Estimated by a model fitted to DFT

formula	symmetry	system	functional	migration barrier [eV]
monoclinic HfO2	P2_1/c	palladium diffusing interstitially, q = +4	ML-estimated HSE06	3.71